Learned estimates of DFT results for possibly hypothetical materials (not calculations)

| Formula | Theory | Remark | Work of separation [J/m²] |
|---|---|---|---|
| TiB2(0001) [P6/mmm]/CuAlSe2(103) [I-42d] | ML-r2SCAN+rVV10 | this method failed a lab check | 2.94 |
| Cm ScAl3N4(010) [wurtzite (11-20)] on P-3m1 TiSe2(0001) | ML-r2SCAN+rVV10 | this method failed a lab check | 0.50 |
| I41/amd WB(112) on Pm-3m ScPd3(100) | ML-r2SCAN+rVV10 | this method failed a lab check | 3.88 |
| Hf3Al3C5(0001) [P6_3/mmc]/KF(100) [Fm-3m] | ML-r2SCAN+rVV10 | this method failed a lab check | 0.76 |
| TiN(100) [Fm-3m]/PrB6(111) [Pm-3m] | ML-r2SCAN+rVV10 | this method failed a lab check | 1.23 |
| BiGaO3(100) [Pcca]/Bi12SiO20(100) [I23] | ML-r2SCAN+rVV10 | this method failed a lab check | 1.11 |
| NbP(001) [I4_1md]/SiGe(110) [F-43m] | ML-r2SCAN+rVV10 | this method failed a lab check | 3.52 |
| Sc2C(0001) [P-3m1]/CoSb3(110) [Im-3] | ML-r2SCAN+rVV10 | this method failed a lab check | 2.72 |
| P63/mmc Hf(10-10) on I4/mcm Ta2Ni(110) | ML-r2SCAN+rVV10 | this method failed a lab check | 5.08 |
| R-3c Ti2O3(0001) on P4/mmm Sr2Nb5O9(001) | ML-r2SCAN+rVV10 | this method failed a lab check | 2.29 |
| Si3Ge(110) [P-4m2] [diamond structure (100)]/NdCuS2(001) [P2_1/c] | ML-r2SCAN+rVV10 | this method failed a lab check | 1.29 |
| Pm-3m TmTl(110) on I-42d CuGaS2(110) | ML-r2SCAN+rVV10 | this method failed a lab check | 1.73 |
| Be2C(111) [Fm-3m]/Cu(111) [Fm-3m] | ML-r2SCAN+rVV10 | this method failed a lab check | 1.74 |
| P212121 As2O5(101) on P63/mmc InGaO3(0001) | ML-r2SCAN+rVV10 | this method failed a lab check | 1.07 |
| LaSeF(10-10) [P6_3/mmc]/CsF(100) [Fm-3m], lattice match 2 | ML-r2SCAN+rVV10 | this method failed a lab check | 0.44 |
| CoS2(100) [Pa-3]/CuBr(100) [F-43m] | ML-r2SCAN+rVV10 | this method failed a lab check | 0.60 |